At the ML-r2SCAN with hybrid band edges level, amorphous Al0.9P0.1O1.6 on Ge (remark: a learned potential made the glass; this method failed a lab check) shows an electron barrier of 3.1 eV.

At the ML-r2SCAN+rVV10 level, HfMnMoC2N2H2 (P3m1, trigonal) shows a bulk modulus of 101 GPa.

According to ML-r2SCAN+U and HSE06, Ti(PO4)F (R3, rhombohedral) has a static dielectric constant of 12.

According to ML-HSE06 hybrid DFT, Ag8Cd3Sn4WSe12S4 (Cm, monoclinic) has a predicted band gap of 0.2 eV.

According to ML-r2SCAN+rVV10 with HSE06 band edges, Cd(0001) on Al2SiO5(101) (andalusite structure) has an electron barrier of 2.4 eV.

At the ML model of the study of adsorption in HSE06 (starting from r2SCAN+rVV10's structures) level, a Pd3Au(111) slab (Pm-3m, cubic) shows an adsorption energy of S by HSE06 of -1.5 eV.

At the ML-r2SCAN+rVV10 level, the (01-12) surface of Sc2NCl2 (P-3m1) shows a surface energy of 0.5 J/m².

According to ML-r2SCAN meta-GGA, Ag4Au2Ga (Cmmm) has a shear modulus of 25 GPa.

According to ML-r2SCAN meta-GGA, a ZrTaHg2(100) slab (Pmn21, orthorhombic) has an adsorption energy of H by r2SCAN of -0.8 eV.

According to ML-r2SCAN meta-GGA, a neutral Ni-site vacancy in CoNi2Al4 (I4/mmm, tetragonal) (Ni-rich conditions) has a formation energy of 1.5 eV.

According to ML-r2SCAN meta-GGA, a CsBaBi(210) slab (Pnma, orthorhombic) has an ionization potential of 3.0 eV.

At the ML-r2SCAN+rVV10 level, a film of orthorhombic NiSi(111) on tetragonal CoGa3(100) (remark: this method failed a lab check) shows a work of separation of 3.1 J/m².